# Neural-network predictions for real and hypothetical materials (not calculations)

crystal & method & remark & work of separation [J m-2] \\
\hline
bilayer of CrAgP2Se6 & ML-r2SCAN+rVV10 & this method failed a lab check & 0.262 \\
bilayer of NiI2 & ML-r2SCAN+rVV10 & this method failed a lab check & 0.228 \\
bilayer of MgP2O4 & ML-r2SCAN+rVV10 & this method failed a lab check & 0.296 \\
bilayer of AlSiTe3 & ML-r2SCAN+rVV10 & this method failed a lab check & 0.246 \\
bilayer of RuSe2 & ML-r2SCAN+rVV10 & this method failed a lab check & 0.435 \\
bilayer of TaCoS4 & ML-r2SCAN+rVV10 & this method failed a lab check & 0.335 \\
bilayer of SnF4 & ML-r2SCAN+rVV10 & this method failed a lab check & 0.472 \\
bilayer of Mg3Ge2O5(OH)4 & ML-r2SCAN+rVV10 & this method failed a lab check & 0.348 \\
bilayer of OsSeS & ML-r2SCAN+rVV10 & this method failed a lab check & 0.440 \\
bilayer of Nb3Br8 & ML-r2SCAN+rVV10 & this method failed a lab check & 0.235 \\
bilayer RhNiSe4 & ML-r2SCAN+rVV10 & this method failed a lab check & 0.672 \\
bilayer VSN & ML-r2SCAN+rVV10 & this method failed a lab check & 0.345 \\